{"compound": "Co9CrNa12S24Sb2", "space_group": "R-3m", "method": "ML-DFT-r2SCAN", "electron density of states mass [m_e]": 1.9}
{"compound": "CuO3S", "space_group": "Cmc21", "method": "ML-DFT-r2SCAN", "electron density of states mass [m_e]": 8}
{"compound": "CeCl2O2Y", "space_group": "P4mm", "method": "ML-r2SCAN+rVV10", "electron density of states mass [m_e]": 1.7}
{"compound": "Na4Cu2SiO6", "space_group": "C2/m", "method": "ML-DFT-r2SCAN", "electron density of states mass [m_e]": 13}
{"compound": "C16H16BrNO2S", "space_group": "P-1", "method": "ML-r2SCAN+rVV10", "electron density of states mass [m_e]": 7}
{"compound": "Ni3O5Sn", "space_group": "P3", "method": "ML-r2SCAN+U", "electron density of states mass [m_e]": 0.3}
{"compound": "Cu2Na2S4U", "space_group": "C2/m", "method": "ML-DFT-r2SCAN", "electron density of states mass [m_e]": 8}
{"compound": "Cr4Ge4S13", "space_group": "P-1", "method": "ML-r2SCAN+U", "electron density of states mass [m_e]": 3}
{"compound": "H12LiN4Ta", "space_group": "Pca21", "method": "ML-r2SCAN+rVV10", "electron density of states mass [m_e]": 6}
{"compound": "Cs3Rb7Au10", "space_group": "R-3m", "method": "ML-DFT-r2SCAN", "electron density of states mass [m_e]": 0.6}
{"compound": "Fr2H6RbRh", "space_group": "Fm-3m", "method": "ML-DFT-r2SCAN", "electron density of states mass [m_e]": 1.5}
{"compound": "Be2P2Sb", "space_group": "P2/m", "method": "ML-r2SCAN+rVV10", "electron density of states mass [m_e]": 0.9}
{"compound": "La3O16Tl3", "space_group": "Pna21", "method": "ML-DFT-r2SCAN", "electron density of states mass [m_e]": 3}
{"compound": "Cs4InSe4", "space_group": "I-42m", "method": "ML-r2SCAN+rVV10", "electron density of states mass [m_e]": 4}
{"compound": "LiMnO4Sc", "space_group": "Cmce", "method": "ML-r2SCAN+U", "electron density of states mass [m_e]": 2.6}
{"compound": "CaF6Rh", "space_group": "C2/m", "method": "ML-DFT-r2SCAN", "electron density of states mass [m_e]": 13}